{"formula": "tetragonal Sn5Ni2Cu3Tb5(1 1 0) surface", "sg": "#79", "xc": "ML-r²SCAN", "electron work function [eV]": 3.65}
{"formula": "monoclinic Nb5HfC6(0 0 1) surface", "sg": "#12", "xc": "ML-r²SCAN", "electron work function [eV]": 3.25}
{"formula": "orthorhombic Zn5Mo(1 5 0) surface", "sg": "#71", "xc": "ML-r²SCAN", "electron work function [eV]": 4.38}
{"formula": "Pd5Y4Ga", "sg": "Cmmm", "case": "(511) surface", "xc": "ML-r2SCAN+rVV10", "electron work function [eV]": 3.47}
{"formula": "orthorhombic AuRuSc(1 0 0) surface", "sg": "#63", "xc": "ML-r²SCAN", "electron work function [eV]": 4.24}
{"formula": "orthorhombic GaInBa3(0 0 1) surface", "sg": "#63", "xc": "ML-r2SCAN+rVV10", "electron work function [eV]": 2.58}
{"formula": "Fe6CoPd2", "sg": "I4/mmm", "case": "(105) surface", "xc": "ML-r²SCAN", "electron work function [eV]": 4.60}
{"formula": "orthorhombic Sn2Sr(0 4 1) surface", "sg": "#63", "xc": "ML-r²SCAN", "electron work function [eV]": 3.51}
{"formula": "rhombohedral TaNaB3(10-14) surface", "sg": "#166", "xc": "ML-r²SCAN", "electron work function [eV]": 3.66}
{"formula": "orthorhombic Ti2Sc2Zr6AsC3(1 0 0) surface", "sg": "#63", "xc": "ML-r²SCAN", "electron work function [eV]": 3.40}
{"formula": "monoclinic CoCuSe4(1 1 -1) surface", "sg": "#14", "xc": "ML-r²SCAN", "electron work function [eV]": 5.21}
{"formula": "BaOsIrP2", "sg": "I-4m2", "case": "(116) surface", "xc": "ML-r²SCAN", "electron work function [eV]": 3.47}
{"formula": "AlV5Nb6", "sg": "Immm", "case": "(100) surface", "xc": "ML-r²SCAN", "electron work function [eV]": 4.59}
{"formula": "trigonal Ce2CH2(01-12) surface", "sg": "#164", "xc": "ML-PBEsol", "electron work function [eV]": 2.47}
{"formula": "orthorhombic In5Mg4(0 1 0) surface", "sg": "#65", "xc": "ML-r2SCAN+rVV10", "electron work function [eV]": 3.97}
{"formula": "Y2BiP", "sg": "R-3m", "case": "(10-14) surface", "xc": "ML-PBEsol", "electron work function [eV]": 3.98}
{"formula": "triclinic Hf7N8(-2 1 2) surface", "sg": "#2", "xc": "ML-r²SCAN", "electron work function [eV]": 2.20}
{"formula": "orthorhombic InScGe(1 1 0) surface", "sg": "#63", "xc": "ML-PBEsol", "electron work function [eV]": 4.10}
{"formula": "FeAs", "sg": "P63/mmc", "case": "(0001) surface", "xc": "ML-r²SCAN", "electron work function [eV]": 4.89}
{"formula": "CoIn8", "sg": "P-62m", "case": "(10-10) surface", "xc": "ML-r²SCAN", "electron work function [eV]": 4.01}
{"formula": "tetragonal ZnPtPdFe(1 1 6) surface", "sg": "#119", "xc": "ML-r²SCAN", "electron work function [eV]": 4.59}
{"formula": "orthorhombic PdW3Ta4(1 2 0) surface", "sg": "#47", "xc": "ML-r²SCAN", "electron work function [eV]": 4.52}
{"formula": "orthorhombic CuRhHf(1 1 0) surface", "sg": "#63", "xc": "ML-r²SCAN", "electron work function [eV]": 3.99}
{"formula": "orthorhombic Co2Sc2Si(0 1 1) surface", "sg": "#71", "xc": "ML-PBEsol", "electron work function [eV]": 3.56}